Machine-learning estimates, not calculations

ML-predicted HSE run on zinc-blende silicon carbide, Te_C-Fe_i complex finished: binding energy (positive if they attract) (between neutral defects) = 0.21 eV
ML-HSE run on zinc-blende boron arsenide, N_As-C_i complex finished: binding energy (positive if they attract) (between neutral defects) = 1.57 eV